| formula | theory | remark | E [GPa] |
|---|---|---|---|
| melt-quenched amorphous As22Ge32S46 | ML-r²SCAN+rVV10 | a learned potential made the glass | 27.2 |
| amorphous Si50B30Hf20 oxide | ML-r²SCAN+rVV10 | a learned potential made the glass | 58 |
| a-Co49Mo17Ti34 | ML-DFT (r2SCAN) | a learned potential made the glass; the modulus is about 15% above a fully relaxed glass's | 136 |
| amorphous Al70Hf16Co14 oxide | ML-r²SCAN+rVV10 | a learned potential made the glass | 154 |